Output of a DFT surrogate:

Ca$_2$Mg$_3$AgSn$_4$ [P$\bar{4}$m2, no. 115]
functional: ML-r2SCAN meta-GGA
interband ε2 (1 eV): 12

amorphous Nb54La28Te18 oxide
functional: ML-r2SCAN+rVV10
remark: a learned potential made the glass
mean coordination of the cations: 5.9